* Ra2ZrO4 (#139): ML-r2SCAN0 high-frequency dielectric constant ε∞ 3.81
* amorphous 77.3SiO2-22.7Al2O3 (mol%): ML-DFT-r2SCAN (remark: a learned potential made the glass) E_form -2.96 eV/atom